# Properties predicted by machine learning for possibly hypothetical materials (not first-principles results)

We ran ML-DFT-r2SCAN on K3Cd7Ni15Sn14 (space group Imm2) and found that its G is 26.3 GPa.